Estimates, from a fitted model

Columns: ML-estimated heat conductivity [W/(m K)]; ML-estimated melting point [kelvin]; ML-estimated bulk modulus B [GPa]; ML-estimated linear thermal expansion coefficient [10⁻⁶/K]; ML-estimated average atomic volume [Å³ per atom]
InTa₄Se₈, 1.31, 1600, 77, 11.1, 22.3
K3SrC2ClO6, 1.07, 1100, 35.9, 25.3, 17.02
Hf₃Fe₃Sb₄, 4.33, 1700, 116, 12.0, 18.56
MoCl₆, 1.47, 390, 11.3, 34.1, 25.9
CsLa₅O₂Br₁₀, 0.77, 1200, 28.1, 24.3, 30.2
Li₃Bi₂Br₉, 0.403, 670, 18.2, 32.6, 29.1
CaSr2Bi2, 1.22, 1400, 31.1, 17.3, 37.6
Sc₂Ge₂O₇, 7.2, 1900, 159, 3.9, 12.13
InBi₂SbO₇ (Fd3̄m, No. 227), 1.72, 1500, 127, 8.9, 13.64
K₂TiSe₃, 0.98, 1100, 21.4, 26.8, 29.4
FeI₃, 1.11, 620, 12.8, 28.2, 35.6
Cs₃BiHCl₇, 0.310, 690, 13.6, 34.7, 32.3
InO₅ (Cmcm, No. 63), 3.08, 670, 32.9, 20.5, 14.16
CuP₀.₁₆Bi₀.₈₄S₂, 0.52, 940, 54, 11.5, 21.1
CrSnTe₃, 1.20, 1000, 33.2, 12.7, 28.8
SnVS₃, 1.69, 1200, 43.2, 13.3, 20.0